Estimates only: a machine-learned model predicted what each named method would give, and no value below is a calculation or measurement. Some random noise has been added.

Within the ML-predicted r2SCAN+rVV10 approximation, the impurity-modified work of separation for the Al(111)-on-tetragonal zirconia-type HfO2(101) interface carrying 6.7e14 Ti atoms per square centimetre (remark: this method failed a lab check: a work of adhesion's change between two substrates) takes the value about 2.2 J/m².
The predicted relaxed work of separation for α-MoB-type MoB(112) coated with Ag(111), with N at 5.2 atoms per nm² at the boundary (remark: not checked against measurements), using ML-predicted r2SCAN, is 0.95 J/m2.
The ML-predicted r2SCAN+rVV10 number for the work of separation (relaxed, with the impurity staying on whichever surface gives the lower energy) of a layer of Fe(110) on a substrate of BaO-ended cubic perovskite-type BaSnO3(001) with 8.8e14 atoms/cm² of Cl sandwiched between them (remark: this method failed a lab check: a work of adhesion's change between two substrates) is 0.5 J/m².
The ML-predicted r2SCAN+rVV10 relaxed work of separation (cost per unit area of detaching the film, with the impurity on the more favourable face) for Al(111) on TiSi-ended Mn5Si3-type Ti5Si3(0001) with 4.2 atoms/nm² of Cr where the two meet (remark: this method has passed no lab check, and failed one on pairs that react) is 3.03 J/m2.
In the ML-predicted r2SCAN+rVV10 description of the Nb(110)/C49-type HfSi2(111) interface with H at a coverage of 0.80 ML (remark: this method has passed no lab check, and failed one on pairs that react), the work of separation is 2.80 J/m2.
The relaxed separation work obtained with ML-predicted r2SCAN+rVV10 for an overlayer of Ni(001) on HfO2(001) (baddeleyite structure) with a sheet density of 5.7e14 S atoms per cm² at the buried interface (remark: this method failed a lab check: a work of adhesion's change between two substrates) is 0.3 J/m2.
Result for the Al(111)-on-HfSi2(101) (C49 structure) interface carrying P at a dose of 1.1e15 cm^-2 (remark: not checked against measurements), ML-predicted r2SCAN level, interfacial work of separation (both surfaces relaxed, impurity retained by the one that binds it more strongly): about 1.28 J/m².
The table lists the ML-predicted r2SCAN+rVV10 relaxed work of separation for a layer of Nb(110) on a substrate of rutile-type SnO2(100) with N at 0.58 monolayer coverage sandwiched between them (remark: this method failed a lab check: a work of adhesion's change between two substrates) as 2.18 J/m².
Going by ML-predicted r2SCAN+rVV10, the interfacial work of separation for the Ru(0001)/CdF2(111) (fluorite structure) boundary decorated with F at a coverage of 1/2 ML (remark: this method failed a lab check: a work of adhesion's change between two substrates) should be 1.4 J/m2.
The table lists the ML-predicted r2SCAN+rVV10 work of separation after relaxation for the interface between Cu(001) and CaF2(111) (fluorite structure) containing 3.9 B atoms per square nanometre (remark: this method failed a lab check: a work of adhesion's change between two substrates) as about 0.7 J/m2.
With ML-predicted r2SCAN, the relaxed separation energy per unit area for an overlayer of Cu(001) on Sr-ended cubic perovskite-type SrMoO3(001) with a sheet density of 2.5e14 B atoms per cm² at the buried interface (remark: not checked against measurements) is about 1.65 J/m2.
Checked the ML-predicted r2SCAN relaxed work of adhesion for Li(110) deposited over 4.8 atoms/nm² of B on ZrN(001) (rock salt structure) (remark: not checked against measurements) and got 1.6 J/m2.
